Learned estimates of DFT results for materials that may not exist (not calculations):

ML-r²SCAN predicts that sodium hexafluorozirconate (Na$_2$ZrF$_6$) [P321] has a refractive index n of 1.444.
ML-HSE06 predicts that Ga$_2$SnTe$_4$ [Pm-3] has a refractive index n of 3.47.